Estimated by a model fitted to DFT

Copper at an interstitial site adjacent to copper at an interstitial site in C (Fd-3m, no. 227) was studied in ML-estimated HSE06, where its pair binding energy for (Cu_i–Cu_i)^0 from Cu_i^0 + Cu_i^0 (isolated defects minus complex) equals 2.03 eV.

Within surrogate HSE06, silver at the indium position adjacent to gallium at the indium position in cubic In2O3 (remark: shallow levels aren't counted) is found to have an ε(−/2−) − Ev of 1.57 eV.

Boron at the hafnium position adjacent to sodium at the hafnium position in m-HfO2 was studied in ML-HSE06, where its pair binding energy for (B_Hf–Na_Hf)^2- from B_Hf^- + Na_Hf^- (isolated defects minus complex) equals 1.38 eV.

Si_i diffusion in bixbyite Y2O3 (q=-2) was studied in surrogate HSE06, where its migration barrier equals 1.63 eV.

Within ML-predicted HSE06, rhenium at the silicon position adjacent to sulfur at the oxygen position in Si2N2O (Cmc21, no. 36) is found to have a pair binding energy for neutral pair from neutral constituents (isolated defects minus complex) of 0.8 eV.

Magnesium at the gallium position adjacent to manganese at the gallium position in β-Ga2O3 was studied in ML-estimated HSE06, where its pair binding energy for neutral pair from neutral constituents (isolated defects minus complex) equals 1.44 eV.

Within ML-HSE06, a silicon antisite on the oxygen site adjacent to tungsten at the silicon position in hafnon (HfSiO4) is found to have a pair binding energy for (Si_O–W_Si)^2+ from Si_O^0 + W_Si^2+ (isolated defects minus complex) of 2.02 eV.

Ru migration by the interstitial mechanism in MoS2 (P63/mmc) (bulk 2H, charge 0) was studied in ML-r2SCAN, where its migration barrier equals 1.38 eV.

Within surrogate HSE06, silicon at the gallium position adjacent to a vacant nitrogen site in GaN (gallium nitride) (remark: shallow levels aren't counted) is found to have an Ec − ε(2+/+) of 0.77 eV.

Within ML-HSE06, bromine at the carbon position adjacent to nickel at the carbon position in β-SiC is found to have a pair binding energy for (Br_C–Ni_C)^2+ from Br_C^2+ + Ni_C^0 (isolated defects minus complex) of 1.15 eV.

Y on La's site next to interstitial Cl in hexagonal La2O3 (P-3m1) was studied in surrogate HSE06, where its pair binding energy for neutral pair from neutral constituents (isolated defects minus complex) equals 0.3 eV.

Within ML-estimated HSE06, manganese at the cerium position adjacent to chlorine at an interstitial site in ceria (CeO2) (Fm-3m, no. 225) (remark: shallow levels aren't counted) is found to have an ε(2−/3−) − Ev of 3.14 eV.